Surrogate-model predictions for real and hypothetical materials:

We ran ML-r2SCAN+rVV10 with HSE06 band edges on the BaCu2O2 (100)/CaO (100) heterojunction and found that its valence band step from CaO to BaCu2O2 is 1.24 eV.
We ran ML-DFT (r2SCAN) on Cu3CoF9 [Cc] and found that its electron effective mass is 18.8 m₀.